Estimates for ideal, clean interfaces

Task: estimate the ML-predicted r²SCAN+rVV10 result for Rb2TeCl6(100) (Fm-3m) on CaZnF4(001) (I4_1/a).
Answer: W_sep 0.3 J m⁻²

Q: What does ML-predicted r²SCAN+rVV10 give for Ti6O(10-10) (P-31c) on Nd2O2Se(0001) (P-3m1) (remark: this method failed a lab check: work of separation)?
A: The W_sep is 2.4 J m⁻².

Task: estimate the ML-predicted r²SCAN+rVV10 result for R-3c LaAlO3(10-14) on Pnma YFeO3(100).
Answer: W_sep 3.8 J m⁻²

Task: estimate the ML-predicted r²SCAN+rVV10 result for Ta2Se3(10-1) (P2_1/m) on PdCoO2(01-15) (R-3m).
Answer: W_sep 1.3 J m⁻²

Task: estimate the ML-predicted r²SCAN+rVV10 result for MgTiO3(01-12) (R-3) on HfO2(111) (Fm-3m).
Answer: W_sep 1.3 J m⁻²

Q: What does ML-predicted r²SCAN+rVV10 give for Hf(10-10) (P6_3/mmc) on FeSi(100) (P2_13) (remark: this method failed a lab check: work of separation)?
A: The W_sep is 4.4 J m⁻².

Task: estimate the ML-predicted r²SCAN+rVV10 result for I4/mcm Zr2Ni(101) on Pnnm OsSb2(010) (remark: this method failed a lab check: work of separation).
Answer: W_sep 3 J m⁻²

Q: What does ML-predicted r²SCAN+rVV10 give for V3Ge(110) (Pm-3n) on LiZnP(110) (F-43m) (remark: this method failed a lab check: work of separation)?
A: The W_sep is 2.7 J m⁻².

Q: What does ML-predicted r²SCAN+rVV10 give for Rh(111) on CoSi2(111) (fluorite structure) (remark: this method has passed no lab check, and failed one on pairs that react)?
A: The W_sep is 4.7 J m⁻².

Q: What does ML-predicted r²SCAN+rVV10 give for V3B4(110) (Immm) on Pd13Te3(100) (Fd-3m)?
A: The W_sep is 3.7 J m⁻².

Task: estimate the ML-predicted r²SCAN+rVV10 result for SrGa4O7(001) (C2/c) on RuSi(110) (P2_13).
Answer: W_sep 1.5 J m⁻²

Q: What does ML-predicted r²SCAN+rVV10 give for Mo3Ga(110) (Pm-3n) on ZrS3(001) (P2_1/m) (remark: this method failed a lab check: work of separation)?
A: The W_sep is 2.3 J m⁻².

Task: estimate the ML-predicted r²SCAN+rVV10 result for V(110) in contact with Mo2N(101) (remark: this method has passed no lab check, and failed one on pairs that react).
Answer: W_sep 5.7 J m⁻²

Task: estimate the ML-predicted r²SCAN+rVV10 result for Pd(001) on Ti2N(110) (anti-rutile structure) (remark: this method has passed no lab check, and failed one on pairs that react).
Answer: W_sep 4.5 J m⁻²

Task: estimate the ML-predicted r²SCAN+rVV10 result for KMgH3(100) (Pm-3m) on SiS2(010) (Ibam).
Answer: W_sep 0.2 J m⁻²

Task: estimate the ML-predicted r²SCAN+rVV10 result for Ti(0001) in contact with Mo2C(101) (remark: this method has passed no lab check, and failed one on pairs that react).
Answer: W_sep 5.1 J m⁻²